Rough figures, taken from calculations and perturbed at random

| Crystal | Symmetry | System | Theory | Remark | Result |
|---|---|---|---|---|---|
| rhombohedral LaAlO3 | - | substitutional Hf on the Al sublattice paired with a missing O atom | approximate HSE06 | - | energy gain upon Hf_Al(+1) + v_O(+1) → Hf_Al–v_O(+2) -0.43 eV |
| monoclinic HfO2 | P21/c | S on O's site next to interstitial Li | approximate HSE06 | a level of S_O–Li_i may be missing | binding energy for S_O(+2) + Li_i(+1) → S_O–Li_i(+3) -0.27 eV |
| α-quartz SiO2 | - | nearest-neighbor pair of carbon on the oxygen site and arsenic replacing a silicon atom | approximate HSE06 | As_Si–C_O(+4) may not be converged; As_Si–C_O can rearrange into a lower defect; the host may rearrange around As_Si–C_O(+4) | defect-pair binding energy for As_Si(+1) + C_O(+2) + h⁺ → As_Si–C_O(+4) 0.63 eV |
| germanium | - | interstitial vanadium diffusion, doubly positive, unpaired electrons: 3 | approximate DFT-HSE06 | - | migration barrier (in all three dimensions) 1.27 eV |
| InGaZnO4 | P2/m | substitutional F on the O sublattice paired with Li replacing a Zn atom, an ordered alloy | approximate HSE06 | - | ε(+2/+1) above the valence band maximum 0.36 eV |
| hexagonal La2O3 | - | yttrium in place of one lanthanum atom next to the oxygen vacancy | approximate HSE06 | - | binding energy (positive if they attract) (Y_La(0) + v_O(0) → Y_La–v_O(0)) 0.13 eV |
| zincite (ZnO) | - | Si on Zn's site next to a vacancy of Zn | approximate HSE06 | - | thermodynamic +2/+1 level above the valence band 0.25 eV |
| 4H-SiC | P63mc | nearest-neighbour pair of one C atom in place of a host Si atom and Cl occupying one C site | approximate HSE06 | C_Si–Cl_C can rearrange into a lower defect | position of the +2/+1 level above the VBM 2.11 eV |
| ZrO2 | P21/c | interstitial Si atom in charge state +4, monoclinic | approximate r2SCAN | - | rate-limiting migration barrier (within the (1 0 0) plane) 2.41 eV |
| β-Si3N4 | - | complex of oxygen in place of one nitrogen atom and silicon substituting for nitrogen | approximate HSE06 | the host may rearrange around O_N(0) | binding energy, neutral complex from neutral partners 1.82 eV |
| α-Al2O3 | - | C on the O site paired with Zn at an Al site | approximate HSE06 | C_O–Zn_Al(-2) is lower with its parts further apart | (-1/-2) level measured from the valence band maximum 4.35 eV |
| GaSb | F-43m | diffusing K interstitials, q = +1, zinc-blende | approximate r2SCAN | - | long-range migration barrier (in all three dimensions) 1.58 eV |
| bixbyite In2O3 | - | nearest-neighbor pair of W replacing an In atom and Si at an In site | approximate HSE06 | - | energy lowering upon pairing, Si_In(+1) + W_In(+3) → Si_In–W_In(+4) 0.34 eV |
| TiO2 | - | La atom at an interstitial site carrying total charge +3, rutile | approximate r2SCAN | The r2SCAN search in the smaller supercell gave a path whose top lies 0.3 eV above this path's highest saddle in that same cell; r2SCAN's barrier changed by -0.38 eV from the smaller supercell to the larger, so it may not be converged in the cell's size; In r2SCAN a form with the displaced host atom further from the guest, or the host further rearranged, lies up to 0.7 eV below the lowest compact form | migration energy (in all three dimensions) 1.56 eV |
| HfZrO4 | Pc | La in place of one Zr atom, an ordered alloy | approximate HSE06 | - | transition level below conduction band (0/-1) 4.76 eV |
| C | Fd-3m | Ge-on-C substitution with one Sn atom in place of a host C atom as its nearest neighbour | approximate HSE06 | Ge_C–Sn_C(+1) may not be converged; Ge_C–Sn_C(0) may not be converged | thermodynamic +1/0 level above the valence band 1.43 eV |
| monoclinic Ga2O3 | - | nearest-neighbor pair of Si substituting for Ga and a Mg_Ga substitution | approximate HSE06 | - | binding energy of the pair in charge state 0 0.51 eV |
| rutile SnO2 | - | F_O-N_O complex | approximate HSE06 | - | ε(+1/0) above the valence band maximum 1.44 eV |
| W | Im-3m | Ta hopping via vacancies, bcc, on W's site, paired with a vacancy of W | approximate r2SCAN | - | migration barrier (in all three dimensions) 2.47 eV |
| quartz-type GeO2 | - | Hf in place of one Ge atom paired with a N_O substitution | approximate HSE06 | - | binding energy (positive if they attract) (Hf_Ge(0) + N_O(0) → Hf_Ge–N_O(0)) -0.59 eV |
| BAs | F-43m | interstitially diffusing K [+1], zinc-blende | approximate r2SCAN | - | migration barrier (in all three dimensions) 0.89 eV |
| 2H-MoS2 | P63/mmc | nearest-neighbor pair of a Se atom occupying a S site and Cl on the S site | approximate HSE06 | - | binding energy evaluated at the valence band's top -0.03 eV |
| InP | F-43m | 0 state of C on interstitial sites, zinc-blende, unpaired electrons: 2 | approximate r2SCAN | If the spin changes on the way, to 0 unpaired electrons, the barrier in r2SCAN could be as low as 1.05 eV; If the spin changes on the way, to 0 unpaired electrons, the barrier in HSE06 could be as low as 1.12 eV | migration barrier (in all three dimensions) 1.39 eV |
| wurtzite GaN | P63mc | Be at a Ga site paired with Ca at a Ga site | approximate HSE06 | - | binding energy (attraction positive) for Be_Ga(-1) + Ca_Ga(-1) → Be_Ga–Ca_Ga(-2) 0.01 eV |
| diamond cubic Si | Fd-3m | nearest-neighbour configuration of Ga at a site normally held by Si and Mn at an interstitial site | approximate HSE06 | - | binding energy associated with Ga_Si(-1) + Mn_i(+2) → Ga_Si–Mn_i(+1) 1.4 eV |
| wurtzite AlN | - | Ca_Al-Zn_Al pair | approximate HSE06 | - | complex binding energy, Ca_Al(0) + Zn_Al(0) → Ca_Al–Zn_Al(0) 0.61 eV |
| bixbyite Y2O3 | - | nearest-neighbor pair of F replacing an O atom and substitutional Al on the Y sublattice | approximate HSE06 | - | fixed-charge binding energy for Al_Y(0) + F_O(+1) → Al_Y–F_O(+1) 0.67 eV |
| sphalerite ZnSe | - | empty Zn lattice site immediately neighbouring In substituting for Zn | approximate HSE06 | the host may rearrange around In_Zn–v_Zn(+1); the host may rearrange around v_Zn(+1) | binding energy (positive if they attract) (Fermi level at the valence band's top) 0.14 eV |